Estimated by a model fitted to DFT

{"compound": "tetragonal Hf2Ge (101) covered by tetragonal Mn2Au (001)", "method": "estimated r2SCAN+rVV10", "W_sep [J m-2]": 3.2}
{"compound": "hexagonal TaS2 (0001) covered by MAX-phase Zr2InN (0001)", "method": "estimated r2SCAN+rVV10", "W_sep [J m-2]": 4.2}
{"compound": "SiO2 (101) [P41212] covered by tetragonal TiAl (101)", "method": "estimated r2SCAN+rVV10", "remark": "this method failed a lab check: work of separation", "W_sep [J m-2]": 2.7}
{"compound": "D022 NbGa3 (001) covered by D03 LaMg3 (100)", "method": "estimated r2SCAN+rVV10", "W_sep [J m-2]": 2.3}